Estimates, from a fitted model

For each compound: ML-estimated E_g [electron volts]; ML-estimated high-frequency dielectric constant; ML-estimated bulk modulus [GPa]
Cu0.88AlZn0.12Se2: 2.60 6.0 71
NaHoTa4O12: 4.32 4.52 173
K2LiV0.6Sb0.4S4: 1.94 4.23 21.3
Cd3Ga2Cl8: 3.86 3.36 17.3
Cu9N6O14Se4: 2.56 4.22 39.5
Zn2AlAgS4: 3.25 5.1 75
Y2TeSe0.04S1.96: 2.28 6.5 55
CrAgP2Se0.15S5.85: 1.29 7.4 29.2
PH4Co0.8Ni0.2Br3: 2.71 3.78 15.2
Zr2Ag6Te7: 0.94 9.1 29.1
NPSe: 3.04 5.1 28.2
SrAg2SiTe4: 1.13 8.6 33.9
Ni0.75Mg0.25O: 3.85 4.54 184
Gd3.28Sc0.72S6: 1.85 7.4 82
Bi0.04Sb1.96Te3: 0.23 49.2 36.4
Cu3NaSn1.5Hf0.5O6: 2.38 4.39 115